None of the values below was calculated or measured; each is a machine-learned estimate of what the named method would yield. Some random noise has been added.

Going by estimated r²SCAN+rVV10, the separation energy per unit area (after relaxation, impurity kept on the side that minimizes the energy) for the TiN (001)/TaN (001) (rock salt structure) stack with 9.1 atoms/nm² of nitrogen between the layers (remark: this method has passed no lab check, and failed one on pairs that react) should be about 2.3 J/m2.
Here the relaxed interfacial work of separation for La (111) deposited over 1.0e15 atoms/cm² of sulfur on Hf-terminated HfB₂ (0001) (aluminium diboride type) (remark: not checked against measurements) is given by estimated r²SCAN as about 1.98 J/m2.
What does estimated r²SCAN+rVV10 give for the relaxed work of separation (cost per unit area of detaching the film, with the impurity on the more favourable face) of the TiN (001)-on-V₂C (110) (ζ-Fe2N type) interface carrying 7.3e14 sulfur atoms per square centimetre (remark: this method has passed no lab check, and failed one on pairs that react)? 1.0 J/m2.
In this work, the interfacial work of separation (both surfaces relaxed, impurity retained by the one that binds it more strongly) for a film of In (101) on BaF₂ (111) (fluorite type) with an amount of fluorine equivalent to 0.86 ML at the interface (remark: this method failed a lab check: a work of adhesion's change between two substrates) at the estimated r²SCAN+rVV10 level is 0.84 J/m2.
